formula, space group, system, theory, remark, result
CuNiPdAu, P-1, (2-10) surface, ML-DFT (r2SCAN), -, DFT-r2SCAN adsorption energy of atomic hydrogen -0.48 eV
ZrPd3Au2, Cmmm, -, ML-DFT (r2SCAN), -, predicted energy band gap 0.00 eV
amorphous SiO2–HfO2 dielectric stack incorporating a layer of Ag–Sr–O with cation fractions of 50% Ag and 50% Sr, -, -, ML-DFT (r2SCAN), a learned potential made the glass; this method failed a lab check; the HfO2 is largely crystalline, Vt shift -1.169 V
Fm-3m PtIn2(111) on Ia-3 Lu2O3(110), -, -, ML-r2SCAN+rVV10, this method failed a lab check, ideal work of separation (W_sep) 0.98 J m⁻²
P63mc AlN(11-20) on C2/c Nb2O5(100), -, -, ML-r2SCAN+rVV10 with HSE06 band edges, -, valence band offset of the film with respect to the substrate 0.72 eV
Rh solute in Ti at 450 K, -, -, ML-DFT (r2SCAN), -, Gibbs energy of GB segregation -0.51 eV
RbDyS4, P4/nbm, N replacing S, ML-r2SCAN+rVV10 with HSE06 band edges, further charges may be stable; 4f levels left out, (0/-1) thermodynamic transition level above the valence band edge 0.64 eV
"Zn0.9375Cd0.0625O/Ga0.75In0.25N heterojunction, (0001) orientation, at the in-plane lattice constant of Cd0.125Zn0.875O", -, -, ML-HSE06+SOC, this method failed a lab check, valence band offset of the first layer with respect to the second layer -0.12 eV
MgCaS2(010), Pmc2_1, from the bulk band edges, ML-DFT (r2SCAN), -, E_vac − E_VBM 6.02 eV
Ba3Te2O9, P6_3/mmc, C replacing O, ML-r2SCAN with HSE06 band edges, further charges may be stable, (+1/0) thermodynamic transition level above the valence band edge 2.86 eV
amorphous Hf0.8Sr0.2O1.8, -, -, ML-r2SCAN with HSE06's shift, a learned potential made the glass; this method failed a lab check, predicted optical band gap (Tauc) 5.55 eV
PbCa2Si3O9, P-1, "O vacancy, in the growth that favours it most", ML-r2SCAN with HSE06 band edges, further charges may be stable, formation energy (EF = Eg/2) 2.24 eV